# Machine-learning estimates for known or invented materials (not calculations)

[ML-HSE06] hexagonal antimony trifluoride(101̄0) slab (P6₃/mmc), from the bulk band edges: ionization energy = 8.08 eV
[ML-HSE06] monoclinic Nb2 O10 P2 Ru1 Sr1(0 1 0) slab (C2/c), from the bulk band edges: ionization energy = 5.05 eV
[ML-r²SCAN] cotunnite-type barium hydride(1 0 1) slab, from the bulk band edges: ionization energy = 4.55 eV
[ML-r2SCAN+U] tetragonal Ba1 Mg2 O4(1 0 1) slab (I4₁/amd), from the bulk band edges: ionization energy = 3.81 eV